A Cd monovacancy in Cd4Te3S (R3m) was studied in ML-r²SCAN+rVV10 with HSE06 band edges (remark: further charges may be stable), where its E(0/−1) - E_VBM equals 0.28 eV.

Within ML-r2SCAN meta-GGA, the (310) surface of Ni6V2O9 (C2/m) is found to have an ionization potential of 3.62 eV.

Pnma Ni2Si(100) on Fm-3m SrO(100), fit 2 was studied in ML-r²SCAN+rVV10 (remark: this method failed a lab check), where its work of separation W_sep equals 1.57 J/m^2.

Tb on Ba's site in Ba3In2P4 (C2/c) was studied in ML-DD-RSH-CAM (remark: further charges may be stable; 4f levels left out), where its E(0/−1) - E_VBM equals 1.76 eV.

Within ML-r²SCAN+U, the (1 1 0) facet of Ti2VO6 (P42/mnm) is found to have an ionization potential of 6.05 eV.

Within ML-r²SCAN with HSE06 band edges, a Se monovacancy in Ba2Pt2Au2Se3S2 (C2/c) (remark: further charges may be stable) is found to have an E(+1/0) - E_VBM of 0.12 eV.

Within ML-r2SCAN meta-GGA, Cs2Cu2TiTe4 (P63/mcm) is found to have an average lattice thermal conductivity κ_L at 300 K without isotope scattering (Boltzmann transport equation, r2SCAN) of 0.89 W/(m·K).

Within ML-r2SCAN meta-GGA, a crystalline Ta3V gate electrode on a-HfO2 (remark: a learned potential made the glass) is found to have a work of separation W_sep without relaxation of 3.44 J/m^2.